Estimates, from a fitted model

# ML-estimated band gap [eV]; ML-estimated heat of formation [eV per atom]; ML-estimated polycrystalline bulk modulus [GPa]; ML-estimated thermal conductivity [W/(m K)]
KSnI2Br: 1.95 -1.06 15 0.345
LaI2.7Pt0.3: 2.41 -1.62 24 0.61
Te0.94Ir0.06CaO4: 3.02 -2.05 100 4.46
Li2Si2Se5: 3.10 -0.89 24 1.92
BaSiAg2S4: 2.40 -1.06 50 0.54
Tl4PbCu0.08Te2.92: 0.26 -0.30 28 0.474
BaTlP12N19O7: 4.54 -0.95 71 5.8
BaLaAgTe2S: 1.84 -1.64 42 0.83
K2MgYF7 (Pnma): 10.39 -3.82 55 1.85
Sn0.001Zn0.999Se: 2.70 -0.85 63 15.3
La24BO39: 5.38 -3.70 120 2.49
HfS1.8P0.2: 1.39 -1.69 62 2.33
PbS0.8O0.2: 0.73 -0.60 49 1.40
Al3Zn2CoSe6S2: 2.33 -0.93 49 1.71
Sm4ZnBi2O10: 3.12 -2.77 110 1.24
NdMgAsO (P4/nmm): 2.00 -2.24 80 4.21
KAg3S2: 1.29 -0.50 41 0.470
K3Nb0.1Ta1.9AsSe11: 1.53 -0.79 19 0.68
lutetium trihydroxide (P63/m): 5.67 -2.07 76 3.03
AsSiPt: 0.78 -0.52 160 11.5
Zn3As1.08P0.92 (P42/nmc): 1.01 -0.32 67 2.95
SrTi0.96Zr0.04O3: 3.22 -3.47 170 8.0
K2O4SiBa: 5.71 -2.82 56 1.36
LaSH: 2.41 -1.78 76 3.14